Estimates from a network trained on simulations for real and hypothetical materials (not calculations).

| Formula | Space group | Case | Method | Remark | Result |
|---|---|---|---|---|---|
| Sr3CaSb2S | Immm | Li atom occupying a Ca lattice site (LiCa) | ML-DD-RSH-CAM | further charges may be stable | transition level above valence band (0/-1) 0.13 eV |
| CoHg6O4Cl6H4 | C2/m | - | ML-HSE06 | - | predicted band gap 2.43 eV |
| MnPd4Be3 | P4/mmm | (110) surface | ML-r2SCAN | - | work function 4.68 eV |
| amorphous As23Si11Te48Se18 | - | - | ML-HSE06 | a learned potential made the glass | predicted gap without tail states 1.64 eV |
| Na3Co2GaO6 | C2/m | - | ML-r2SCAN+U | - | formation energy -1.74 eV per atom |
| Fe(C4H4N2)(OCN) | P21 | H vacancy | ML-HSE06 | further charges may be stable | transition level above valence band (0/-1) 2.36 eV |
| CuZnF6 | R-3 | - | ML-r2SCAN | - | plasma frequency 1.68 eV |
| SiO2–La2O3–TiO2–Al2O3 glass (55.8 mol% SiO2, 26.6 mol% La2O3, 14.3 mol% TiO2, 3.2 mol% Al2O3) | - | - | ML-r2SCAN | a learned potential made the glass | formation energy -3.34 eV/atom |